Within an ML model of a dielectric-dependent hybrid + spin-orbit coupling, the junction between CaZrxSn1−xO3 (x = 0.5) and SrSnO3 grown on Sr0.5Ca0.5ZrO3(001) (remark: this method failed a lab check) is found to have an electron barrier from the first layer into the second of -2.36 eV.

Fd-3m La2Zr2O7(110) on P3221 SiO2(01-11) was studied in ML-r²SCAN+rVV10 with HSE06 band edges, where its valence offset (film less substrate) equals 1.53 eV.

amorphous Ta78Nb22 oxide was studied in ML-DFT-r2SCAN (remark: a learned potential made the glass), where its static dielectric constant equals 20.4.

ZnSnSb4Rh2S2 (space group P6_3mc) was studied in ML-DFT-r2SCAN, where its formation energy equals -0.44 eV per atom.

ordered GaSiAsTe0.5Se0.5 (space group P3m1) was studied in ML-DFT-r2SCAN, where its electronic permittivity by r2SCAN equals 9.0.

the MgCl2(0001)/CuAlSe2(110) interface was studied in ML-r²SCAN+rVV10 with HSE06 band edges, where its valence offset (film less substrate) equals -3.04 eV.

Fe at the Mg position in Sr2MgBiSb (space group Cmc2_1) was studied in ML-r²SCAN+rVV10 with HSE06 band edges (remark: further charges may be stable), where its transition level above valence band (0/-1) equals 0.96 eV.

Within ML-DFT-PBEsol, S4N5 (space group P6_3/mmc) is found to have a predicted band gap of 0.00 eV.

Within ML-r²SCAN+rVV10, glassy ZrWTiOx (Zr:W:Ti = 66:22:12) (remark: a learned potential made the glass) is found to have a formation energy of -3.22 eV/atom.

glassy Ge–Si–Se (33 at.% Ge, 26 at.% Si and 41 at.% Se) was studied in ML-r²SCAN+rVV10 (remark: a learned potential made the glass), where its density equals 4.09 g/cm³.

Ca(VO)2(SbO4)2 (space group Fdd2) was studied in ML-r²SCAN+U, where its electron effective mass equals 3.1 electron masses.

ScSbO4 (space group Cmmm) was studied in ML-r²SCAN+rVV10, where its hole mass equals 1.73 m_e.

Within ML-DFT-r2SCAN, Rh/La site exchange in La2Rh2Cu (space group Immm) (charge: 0) is found to have an energy to exchange two nearby atoms of 3.43 eV.

glassy Y-Zr-Al-Hf-O-N (cation ratio Y:Zr:Al:Hf = 60:14:13:13, N/(N+O) = 0.12) was studied in ML-r²SCAN+rVV10 (remark: a learned potential made the glass), where its Young's modulus equals 122 GPa.

Within ML-r²SCAN+rVV10, Pm-3m TiIr3(110) on P42/nmc HfO2(001) (remark: this method failed a lab check) is found to have a work of separation of 2.21 J/m².

Within ML-r²SCAN+rVV10 with HSE06 band edges, the CoAl(110)–ZrO2(001) (tetragonal zirconia structure) interface is found to have an electron barrier of 1.29 eV.